About these data: all values are estimated by a machine-learned model of the named method and are neither calculated nor measured. Some random noise has been added.

When interstitial hydrogen at the interface between Hf (hcp) and Si(100) (remark: an idealized interface) is treated with ML-estimated r2SCAN meta-GGA, the segregation energy is -2.1 eV.
If you need the interfacial segregation energy (energy at the preferred interface site, taking the semiconductor interior as zero) for one magnesium atom in place of a host Si atom at the buried interface of Cd-covered SiGe(110) (remark: an idealized interface), ML-estimated r2SCAN meta-GGA gives -2.0 eV.
The ML-estimated HSE06 hybrid DFT value of the E_bind for neutral pair from neutral constituents (energy released on pairing) for As on Si's site next to B on Ge's site in zinc-blende SiGe (F-43m, an ordered alloy) is about 1.28 eV.
The entry for sodium at an interstitial site located at the Si(100)/Hf₅Ge₃ (Mn5Si3 type) boundary (remark: an idealized interface) records the ML-estimated r2SCAN meta-GGA minimum segregation energy (interface minus semiconductor interior, at the most favourable site) as about -1.21 eV.
ML-estimated HSE06 hybrid DFT binding energy for neutral pair from neutral constituents (positive if bound) for Zr$_{Ca}$-Cl$_{i}$ in fluorite calcium difluoride: 7.8 eV.
In this work, the solute segregation energy (energy with the dopant at its preferred interface site less that with it in the semiconductor) for interstitial oxygen at the buried interface of Re-covered Si(100) (remark: an idealized interface) at the ML-estimated r2SCAN meta-GGA level is about -0.8 eV.
The segregation energy obtained with ML-estimated r2SCAN meta-GGA for an extra hafnium atom between lattice sites sitting between the Yb₃Ge₅ film and the Si(111) surface (remark: an idealized interface) is about -0.7 eV.
With exchange and correlation described by ML-estimated HSE06 hybrid DFT, the attachment energy (one extra neutral interstitial joining a neutral cluster, positive if bound) for a single aluminum interstitial attached to the dopant-decorated vacancy SV in germanium is 4.95 eV.
For the film-substrate work of separation (including relaxation, with the impurity remaining on the surface where it is more stable) of a layer of Mo(110) on a substrate of Co-ended CoSi(111) with 4.0 fluorine atoms per square nanometre sandwiched between them (remark: not checked against measurements), ML-estimated r2SCAN meta-GGA yields about 2.12 J m⁻².
ML-estimated r2SCAN meta-GGA | an extra chlorine atom between lattice sites at the plane of contact between HfH₂ and Si(100) (remark: an idealized interface) | segregation energy (best interface site versus semiconductor bulk, negative values favour pile-up) | -2.46 eV
For reference, the ML-estimated HSE06 hybrid DFT association energy (positive = bound) for neutral pair from neutral constituents for a vacancy of Mo next to B on Mo's site in 2H-MoS2 (P63/mmc) is about 1.7 eV.
The value we adopt for the ML-estimated HSE06 hybrid DFT binding energy (positive if they attract) (between neutral defects) of a Se–Ru defect pair (Se_Ge–Ru_Ge) in zincblende Si0.5Ge0.5 (#216, an ordered alloy) is 1.70 eV.
The relaxed work of separation (impurity left on the energetically preferred surface) obtained with ML-estimated r2SCAN+rVV10 for a film of Cr(110) on Y₂SiO₅(001) with 6.9 oxygen atoms per square nanometre at the interface (remark: this method failed a lab check: a work of adhesion's change between two substrates) is about 1.18 J m⁻².
Applied to the vacancy-centred SeBe3V cluster in diamond cubic Si (Fd-3m), ML-estimated HSE06 hybrid DFT gives the total complex binding energy (summed formation energies of the neutral constituents minus that of the neutral cluster) as 7.6 eV.
Result for TaPt₂ on Si(100) with the sulfur-on-Si substitution at the interface (remark: an idealized interface), ML-estimated r2SCAN meta-GGA level, best-site segregation energy: -2.2 eV.
